At the ML-r²SCAN+rVV10 level, the interface between Pt(111) and X1 oxyorthosilicate-structured La2SiO5(100) (remark: this method failed a lab check) shows a work of separation of 1.12 J/m².
According to ML-r²SCAN+rVV10, the interface between Cu(001) and rhombohedral trifluoride-structured AlF3(10−10) (remark: this method failed a lab check) has a work of separation of 0.26 J/m².
At the ML-r²SCAN+rVV10 level, the interface between Sn(100) and Sr-ended orthorhombic perovskite-structured SrHfO3(101) (remark: this method failed a lab check) shows a work of separation of 0.74 J/m².
At the ML-r²SCAN+rVV10 level, the interface between Re(0001) and trigonal boria-structured B2O3(01−11) (remark: this method failed a lab check) shows a work of separation of 0.62 J/m².
According to ML-r²SCAN+rVV10, the interface between Rh(111) and rock salt-structured TiC(110) (remark: this method failed a lab check) has a work of separation of 5.29 J/m².
At the ML-r²SCAN+rVV10 level, the interface between Ga(010) and FeB-structured HfSi(210) (remark: this method failed a lab check) shows a work of separation of 2.19 J/m².
At the ML-r²SCAN+rVV10 level, the interface between Ti(0001) and B-type pentoxide-structured Ta2O5(100) (remark: this method failed a lab check) shows a work of separation of 3.49 J/m².
At the ML-r²SCAN+rVV10 level, the interface between Rh(111) and fluorite-structured SrF2(111) (remark: this method failed a lab check) shows a work of separation of 0.58 J/m².
At the ML-r²SCAN+rVV10 level, the interface between CuAu(101) and orthorhombic perovskite-structured NaTaO3(010) (remark: this method failed a lab check) shows a work of separation of 0.59 J/m².
At the ML-r²SCAN+rVV10 level, the interface between CuZn(110) and MnP-structured IrSi(010) (remark: this method failed a lab check) shows a work of separation of 3.19 J/m².
At the ML-r²SCAN+rVV10 level, the interface between Ni(111) and delafossite-structured PdCoO2(01−12) (remark: this method failed a lab check) shows a work of separation of 2.59 J/m².
At the ML-r²SCAN+rVV10 level, the interface between In(101) and rock salt-structured BaO(001) (remark: this method failed a lab check) shows a work of separation of 0.73 J/m².
According to ML-r²SCAN+rVV10, the interface between V(110) and Al-ended 211 MAX-structured Ti2AlN(0001) (remark: this method failed a lab check) has a work of separation of 4.08 J/m².
According to ML-r²SCAN+rVV10, the interface between Rh(001) and Re-ended rhenium diboride-structured ReB2(0001) (remark: this method failed a lab check) has a work of separation of 5.86 J/m².
According to ML-r²SCAN+rVV10, La(111) on AlF3(01−12) (rhombohedral trifluoride structure) (remark: this method failed a lab check) has a work of separation of 1.13 J/m².
At the ML-r²SCAN+rVV10 level, the interface between Zn(0001) and rock salt-structured TaC(110) (remark: this method failed a lab check) shows a work of separation of 2.78 J/m².
At the ML-r²SCAN+rVV10 level, the interface between Ta(110) and GeO2(0001) (quartz type) (remark: this method failed a lab check) shows a work of separation of 3.06 J/m².
According to ML-r²SCAN+rVV10, the interface between V(110) and scheelite-structured CaMoO4(001) (remark: this method failed a lab check) has a work of separation of 2.80 J/m².
At the ML-r²SCAN+rVV10 level, TiAl(101) on Pt2Si(100) (ThH2 structure) (remark: this method failed a lab check) shows a work of separation of 3.82 J/m².
According to ML-r²SCAN+rVV10, the interface between Tl(0001) and orthorhombic perovskite-structured LaScO3(001) (remark: this method failed a lab check) has a work of separation of 0.58 J/m².
According to ML-r²SCAN+rVV10, the interface between TiAl(101) and C40-structured TaSi2(0001) (remark: this method failed a lab check) has a work of separation of 4.12 J/m².
At the ML-r²SCAN+rVV10 level, the interface between Cd(0001) and wolframite-structured ZnWO4(010) (remark: this method failed a lab check) shows a work of separation of 0.49 J/m².
According to ML-r²SCAN+rVV10, Ga(010) on BeO(10−10) (wurtzite structure) (remark: this method failed a lab check) has a work of separation of 0.38 J/m².
According to ML-r²SCAN+rVV10, the interface between Al(001) and rock salt-structured KCl(001) (remark: this method failed a lab check) has a work of separation of 0.22 J/m².